Every entry in this file is a machine-learned estimate of what the listed functional would return, not a calculated or measured result. Some random noise has been added.

Going by ML-HSE06, the defect-defect binding energy for the first-neighbour pair formed by an extra Zr atom between lattice sites and P at a site normally held by O in α-quartz SiO2 (remark: all defects neutral) should be 5.25 eV.
ML-HSE06 defect-defect binding energy for BeO containing an extra S atom between lattice sites and the Cl_O substitutional defect as nearest neighbours (remark: all defects neutral): 4.3 eV.
With the ML-r2SCAN functional, the segregation energy (dopant energy at the best interface site minus that inside the semiconductor) for the H_i defect at the buried interface of amorphous Hf0.7Al0.3O1.59N0.18-covered SiGe(001) (remark: an idealized interface; a learned potential made the glass) works out to about -1.2 eV.
Density functional theory with ML-HSE06 puts the neutral complex binding energy for Au at an interstitial site paired with substitutional F on the O site at nearest-neighbour distance in anatase TiO2 at about 1.6 eV.
Checked the ML-HSE06 neutral-pair binding energy for the Ag_i defect in the first coordination shell of the Na_i defect in zinc-blende ZnTe and got 1.1 eV.
The short answer is that the ML-HSE06 cluster binding energy (isolated neutral vacancy and dopants minus the neutral cluster) for a vacancy whose nearest neighbours include two Te and two As in Si (Fd-3m) is about 9.3 eV.
Within ML-r2SCAN+rVV10, the film-substrate work of separation (including relaxation, with the impurity remaining on the surface where it is more stable) for Hf-ended orthorhombic perovskite-type SrHfO3(101) covered first with Cr at a dose of 9.8e14 cm^-2 and then with TiAl(101) (remark: this method failed a lab check: a work of adhesion's change between two substrates) comes to about 2.0 J/m2.
Using ML-HSE06, we find that the binding energy for Sr substituting for Ge and the Pd_Ge substitutional defect side by side in SiGe, ordered as zinc blende (the real alloy is random) (remark: all defects neutral) is 1.30 eV.
The value we adopt for the ML-r2SCAN minimum segregation energy (interface minus semiconductor interior, at the most favourable site) of the In-on-Si substitution at the junction of Cr and Si(111) (remark: an idealized interface) is about -0.8 eV.
For the first-neighbour pair formed by one Au atom in place of a host Si atom and S at an interstitial site in SiO2 (P3221) (remark: all defects neutral), the pair binding energy expected from ML-HSE06 is about 3.86 eV.
The relaxed film-substrate work of separation obtained with ML-r2SCAN+rVV10 for a layer of Cu(111) on a substrate of ZrO2-ended cubic perovskite-type BaZrO3(001) with O at 1.9 atoms per nm² sandwiched between them (remark: this method failed a lab check: a work of adhesion's change between two substrates) is 1.4 J/m2.
The value we adopt for the ML-HSE06 pairwise binding energy of LaAlO3 (R-3c) with the P_La substitutional defect sitting right next to one Co atom in an interstitial position (remark: all defects neutral) is 2.67 eV.
Note that the ML-r2SCAN+rVV10 relaxed work of separation for the Pt(001)/O-ended PdCoO2(0001) (delafossite structure) interface with C at an areal density of 13.4 nm^-2 (remark: this method has passed no lab check, and failed one on pairs that react) is 2.1 J/m2.
The ML-r2SCAN+rVV10 data give the relaxed work of separation (cost per unit area of detaching the film, with the impurity on the more favourable face) for the Mo(110)/B-type pentoxide-type Nb2O5(111) stack with N at 7.9 atoms per nm² between the layers (remark: this method failed a lab check: a work of adhesion's change between two substrates) as about 1.47 J/m2.
According to ML-r2SCAN, the minimum segregation energy (interface minus semiconductor interior, at the most favourable site) for the Ti interstitial located at the Si(001)/NbCrN boundary (remark: an idealized interface) equals -2.52 eV.
In this work, the neutral complex binding energy for a defect pair in zinc-blende GaAs with a single Br atom replacing As next to one Be atom in place of a host Ga atom at the ML-HSE06 level is about 1.73 eV.
The ML-r2SCAN data give the segregation energy per dopant atom for the N_i defect at the interface between Rh and SiGe(001) (remark: an idealized interface) as -1.57 eV.
